Surrogate-model predictions

Formula & Functional & Remark & Separation work [J/m²] \\
\hline
orthorhombic IrSi(011) covered by orthorhombic PtGe(001) & estimated r²SCAN+rVV10 & - & 2.5 \\
rhombohedral Y2C(0001) covered by cubic MgPd(100) & estimated r²SCAN+rVV10 & - & 3.4 \\
cubic CsAu(110) covered by hexagonal AuSn(10-11) & estimated r²SCAN+rVV10 & this method failed a lab check: work of separation & 0.9 \\
hexagonal Cr2AlC(0001) covered by cubic Ti3AlC(100) & estimated r²SCAN+rVV10 & - & 4.8 \\
R-3m Ba3P2O8(01-15) on P63/mmc WS2(0001) & estimated r²SCAN+rVV10 & - & 0.4 \\
hexagonal YCu5(10-10) covered by trigonal PtTe2(0001) & estimated r²SCAN+rVV10 & - & 1.7 \\
cubic MgSe2(110) covered by tetragonal Ta3B2(110) & estimated r²SCAN+rVV10 & this method failed a lab check: work of separation & 3.4 \\
cubic HfPdSn(100) covered by hexagonal MoC(10-10) & estimated r²SCAN+rVV10 & this method failed a lab check: work of separation & 3.3 \\